ML-r2SCAN+rVV10 with HSE06 band edges predicts that the Ti2CCl2–1L-InSe interface (remark: this method failed a lab check) has an electron Schottky barrier of 0.7 eV.
ML-r2SCAN+rVV10 with HSE06 band edges gives the As(01-12)–1L-Bi2Se3 interface (remark: this method failed a lab check) an electron Schottky barrier of -0.7 eV.